Surrogate-model predictions

Q: What does ML-predicted r2SCAN give for Cᵢ diffusion in cubic gallium phosphide [No. 216] (zinc-blende, -1 charge state)?
A: The migration barrier is 0.97 eV.

Task: estimate the estimated r2SCAN result for vacancy-mediated O diffusion on the Ge sublattice in cubic germanium [No. 227] (diamond-cubic, +1 charge state).
Answer: migration barrier 2.54 eV

Q: What does surrogate HSE06 give for Snᵢ diffusion in rhombohedral lithium tantalate [No. 161] (rhombohedral, neutral)?
A: The migration barrier is 1.01 eV.

Task: estimate the ML-predicted r2SCAN result for Pᵢ diffusion in hexagonal gallium nitride [No. 186] (wurtzite, +1 charge state).
Answer: migration barrier 1.26 eV

Task: estimate the surrogate r2SCAN result for Co migration by the interstitial mechanism in Al2O3 [R-3c] (corundum, charge +2).
Answer: migration barrier 3.14 eV

Q: What does ML-estimated r2SCAN give for N migration by the vacancy mechanism in HfO2 [P21/c] (monoclinic, on O's site, paired with a vacancy of O, charge +1)?
A: The migration barrier is 2.27 eV.

Q: What does estimated HSE06 give for Nᵢ diffusion in cubic silicon carbide [No. 216] (3C, -1 charge state)?
A: The migration barrier is 2.42 eV.

Q: What does ML-predicted r2SCAN give for C migration by the interstitial mechanism in In2O3 [Ia-3] (bixbyite, charge -2)?
A: The migration barrier is 1.93 eV.

Task: estimate the estimated r2SCAN result for Cl migration by the vacancy mechanism in La2O3 [P-3m1] (hexagonal, on O's site, paired with a vacancy of O, charge +3).
Answer: migration barrier 1.38 eV

Q: What does ML-r2SCAN give for La migration by the interstitial mechanism in ZnSe [F-43m] (zinc-blende, charge +3)?
A: The migration barrier is 1.28 eV.

Task: estimate the ML-r2SCAN result for Luᵢ diffusion in tetragonal tin dioxide [No. 136] (rutile, +3 charge state).
Answer: migration barrier 1.38 eV

Q: What does ML-estimated HSE06 give for Cuᵢ diffusion in cubic calcium fluoride [No. 225] (fluorite-type, neutral)?
A: The migration barrier is 1.18 eV.

Task: estimate the ML-predicted r2SCAN result for Taᵢ diffusion in tetragonal zirconium silicate [No. 141] (zircon-type, +5 charge state).
Answer: migration barrier 1.11 eV

Task: estimate the surrogate r2SCAN result for C migration by the interstitial mechanism in ZrO2 [P21/c] (monoclinic, charge +2).
Answer: migration barrier 1.31 eV

Q: What does surrogate r2SCAN give for vacancy-mediated Ta diffusion on the Y sublattice in rhombohedral yttrium oxyfluoride [No. 166] (rhombohedral, -2 charge state)?
A: The migration barrier is 3.25 eV.

Task: estimate the surrogate HSE06 result for Feᵢ diffusion in tetragonal titanium dioxide [No. 141] (anatase, +2 charge state).
Answer: migration barrier 0.91 eV

Q: What does ML-estimated r2SCAN give for Siᵢ diffusion in hexagonal zinc oxide [No. 186] (wurtzite, neutral)?
A: The migration barrier is 0.98 eV.

Q: What does ML-HSE06 give for Asᵢ diffusion in tetragonal strontium titanate [No. 140] (tetragonal, +5 charge state)?
A: The migration barrier is 1.93 eV.

Q: What does ML-estimated r2SCAN give for Zrᵢ diffusion in cubic gallium antimonide [No. 216] (zinc-blende, +2 charge state)?
A: The migration barrier is 1.58 eV.

Q: What does surrogate HSE06 give for vacancy-mediated Si diffusion on the Zn sublattice in cubic zinc sulfide [No. 216] (zinc-blende, neutral)?
A: The migration barrier is 2.21 eV.

Task: estimate the ML-predicted r2SCAN result for Crᵢ diffusion in tetragonal ordered In₀.₅Ga₀.₅As [No. 115] (ordered zinc-blende, +3 charge state).
Answer: migration barrier 0.99 eV

Q: What does ML-estimated HSE06 give for Co migration by the interstitial mechanism in BN [F-43m] (zinc-blende, charge 0)?
A: The migration barrier is 0.7 eV.

Q: What does ML-estimated r2SCAN give for Srᵢ diffusion in cubic scandium oxide [No. 206] (bixbyite, +2 charge state)?
A: The migration barrier is 1.95 eV.

Q: What does ML-estimated HSE06 give for Brᵢ diffusion in cubic cadmium telluride [No. 216] (zinc-blende, +3 charge state)?
A: The migration barrier is 0.97 eV.

Task: estimate the estimated r2SCAN result for vacancy-mediated Ca diffusion on the Al sublattice in cubic aluminum arsenide [No. 216] (zinc-blende, -4 charge state).
Answer: migration barrier 2.11 eV

Task: estimate the estimated r2SCAN result for vacancy-mediated I diffusion on the Si sublattice in cubic silicon [No. 227] (diamond-cubic, +1 charge state).
Answer: migration barrier 1.83 eV